Machine-learning estimates, not calculations

trigonal Ti6O (10-10) covered by cubic Mo3Ge (100)
functional: ML-predicted r²SCAN+rVV10
work of separation: 4.8 J m-2

orthorhombic perovskite BaTiO3 (100) covered by tetragonal TiAl3 (001)
functional: ML-predicted r²SCAN+rVV10
remark: this method failed a lab check: work of separation
work of separation: 2 J m-2